Neural-network predictions.

Calculations on AlNbCo₂ (space group Fm3̄m) with ML-r2SCAN yield an A^U of 0.203.
Calculations on Mg₃Sc₉O₂ (space group P3̄m1) with ML-r2SCAN yield an A^U of 0.210.
With ML-r2SCAN, we obtain for Au₂AgNiCu₂Ti₆ (space group P4/mmm) an A^U of 1.33.
With ML-r2SCAN+U, we obtain for CaO₃ (space group Aea2) an A^U of 1.54.
Calculations on Bi₁₂TlO₂₀ (space group I23) with ML-r2SCAN yield an A^U of 0.279.
With ML-r2SCAN, we obtain for SnCoRu4 (space group P4/mmm) an A^U of 0.44.
With ML-r2SCAN, we obtain for Ti7V2Sn2C8 (space group P-3m1) an A^U of 0.238.
With ML-r2SCAN+U, we obtain for BaNiGaF7 (space group Cc) an A^U of 0.36.
With ML-r2SCAN, we obtain for Y2Rh (space group Pnma) an A^U of 0.76.
With ML-r2SCAN, we obtain for Ti3Ge4Mo2Au (space group C2/m) an A^U of 0.256.
With ML-r2SCAN+U, we obtain for Ta₂S₃O₁₂ (space group R3̄) an A^U of 2.67.
Calculations on NiMn2F6 (space group Pnnm) with ML-r2SCAN+U yield an A^U of 2.33.
Calculations on Mn₆MgSi₆ (space group P6/mmm) with ML-r2SCAN yield an A^U of 0.206.
With ML-r2SCAN, we obtain for Na₂YN (space group R3̄m) an A^U of 11.0.
Calculations on Cu₄Mg₇Ba₃ (space group C2/m) with ML-r2SCAN yield an A^U of 1.40.
With ML-r2SCAN, we obtain for Al₃NbGeB₂As (space group I4/mmm) an A^U of 0.72.